At the ML-r²SCAN+rVV10 with HSE06 band edges level, the V(Te) defect in Ga3AgAs2Te2 [P-4m2] (remark: further charges may be stable) shows a (0/-1) defect level above the top of the valence band of 0.37 eV.